A fitted model's guesses for possibly hypothetical materials (not simulated directly):

With ML-DFT-r2SCAN, we obtain for ScIn3S6 (space group P-4) a compression modulus of 56 GPa. With ML-DFT-HSE06, we obtain for CsAcF4 (space group P4/mmm) a predicted E_g of 8.02 eV. With ML-DFT-r2SCAN, we obtain for W4Fe7ScC12 (space group Pm) a predicted E_g of 0.00 eV. With ML-r2SCAN with hybrid band edges, we obtain for amorphous La0.6Sc0.4O1.5 on GaN (remark: a learned potential made the glass; this method failed a lab check) a conduction-edge offset (barrier for electrons) of 1.73 eV.